Machine-learning estimates, not calculations

cubic Na<sub>2</sub>Se(110)/orthorhombic Sr<sub>2</sub>Nb<sub>2</sub>O<sub>7</sub>(010) / ML-r2SCAN+rVV10 / work of separation 0.56 J/m²
CoAl(110) on top of TiO2-terminated cubic perovskite-type SrTiO<sub>3</sub>(001) / ML-r2SCAN+rVV10 (remark: this method failed a lab check: a work of adhesion's change between two substrates) / work of separation 1.48 J/m²
R-3m Ba3P2O8(0001) on Fm-3m K2SiF6(111) / ML-r2SCAN+rVV10 / work of separation 0.69 J/m²
Pm-3m CuAu3(110) on Pnma LaScO3(001) / ML-r2SCAN+rVV10 (remark: this method failed a lab check: work of separation) / work of separation 1.56 J/m²
tetragonal YSi<sub>2</sub>(103)/cubic Co<sub>2</sub>MnSi(211) / ML-r2SCAN+rVV10 / work of separation 3.22 J/m²
cubic TiW(110) [bcc (110)]/rhombohedral RbNdSe<sub>2</sub>(10-14) / ML-r2SCAN+rVV10 (remark: this method failed a lab check: work of separation) / work of separation 1.39 J/m²
hexagonal PtSb(10-10)/cubic RbAu(100) / ML-r2SCAN+rVV10 (remark: this method failed a lab check: work of separation) / work of separation 0.99 J/m²
hexagonal Ho(0001)/tetragonal CuAlS<sub>2</sub>(101) / ML-r2SCAN+rVV10 (remark: this method failed a lab check: work of separation) / work of separation 2.3 J/m²